- Ca1 Sr2 Te3: ML-estimated elastic stiffness c_44 ~ 26 GPa
- Br1 Cl2 Rb3: ML-estimated elastic stiffness c_44 ~ 5.0 GPa